Estimates, from a fitted model

The ML-estimated electron affinity χ characteristic of Zn0.85Be0.15Te is 3.35 electron volts.